# Approximate values from a learned model (not simulated directly)

ZnSeO4 (space group Pnma) / ML-r²SCAN / bulk over shear modulus: 2.07
Sr3AuSc3 (space group C2/m, no. 12) / ML-r²SCAN / bulk over shear modulus: 2.13
Hf3Nb4N8 (space group P63/mmc, no. 194) / ML-r²SCAN / bulk over shear modulus: 1.58
TaNbCrAu (space group P4mm, no. 99) / ML-r²SCAN / bulk over shear modulus: 3.45
Nb5Cu2Sn5Ge5 (space group P-3m1, no. 164) / ML-r²SCAN / bulk over shear modulus: 1.70
Ag2RuIn (space group P4/mmm, no. 123) / ML-r²SCAN / bulk over shear modulus: 2.75
SrAl2Te4 (space group Cmcm) / ML-r2SCAN+rVV10 / bulk over shear modulus: 2.00
Ti14Al2Bi4Sb (space group P4/mmm, no. 123) / ML-r²SCAN / bulk over shear modulus: 2.02
CoPdS4 (space group P2/m) / ML-r2SCAN+rVV10 / bulk over shear modulus: 2.01
Pa2InTeS2 (space group Cc, no. 9) / ML-r²SCAN / bulk over shear modulus: 1.98
CuPd2 (space group I41/amd) / ML-r²SCAN / bulk over shear modulus: 3.47
YNi2Al2 (space group I4/mmm) / ML-r²SCAN / bulk over shear modulus: 3.14
Cu2As2O7 (space group P1) / ML-r2SCAN+U / bulk over shear modulus: 2.09
Th2TcAl3 (space group P63/mmc) / ML-r²SCAN / bulk over shear modulus: 1.80
MoZn5 (space group P-62m, no. 189) / ML-r²SCAN / bulk over shear modulus: 2.12
MgIr4Zn8 (space group I4/mmm, no. 139) / ML-r²SCAN / bulk over shear modulus: 2.27
LaRhAl (space group I41md, no. 109) / ML-r²SCAN / bulk over shear modulus: 4.03
SbBi2HoO7 (space group Imma) / ML-r²SCAN / bulk over shear modulus: 2.05
Ca3Mn2MoO9 (space group P-3m1, no. 164) / ML-r2SCAN+U / bulk over shear modulus: 2.05
PbAg2SiO4 (space group P-1, no. 2) / ML-r2SCAN+rVV10 / bulk over shear modulus: 3.02
Pr3HoGa2 (space group R3c, no. 161) / ML-r²SCAN / bulk over shear modulus: 2.19
Zr4Co15Au2S9 (space group Cmc21, no. 36) / ML-r²SCAN / bulk over shear modulus: 2.02
Ba10AgIr12Au (space group P-4m2, no. 115) / ML-r²SCAN / bulk over shear modulus: 2.85
CsCa(NH2)3 (space group P21/c, no. 14) / ML-r²SCAN / bulk over shear modulus: 2.00
Pt4GeSi3 (space group Pm) / ML-r²SCAN / bulk over shear modulus: 2.47
Sc3Al4In9O2 (space group I-42m) / ML-r²SCAN / bulk over shear modulus: 2.62
Nb2Rh3Pt (space group Cmmm, no. 65) / ML-r²SCAN / bulk over shear modulus: 2.48
Y2W2O7 (space group Imma, no. 74) / ML-r²SCAN / bulk over shear modulus: 2.07
Ga3FeNi5Ir5 (space group P4/mmm) / ML-r²SCAN / bulk over shear modulus: 2.30
Al2Mg2In (space group P4/mbm, no. 127) / ML-r²SCAN / bulk over shear modulus: 2.84
MgSc2SnO6 (space group R3, no. 146) / ML-r²SCAN / bulk over shear modulus: 1.99
InZr3N2 (space group P63/mmc, no. 194) / ML-r²SCAN / bulk over shear modulus: 1.62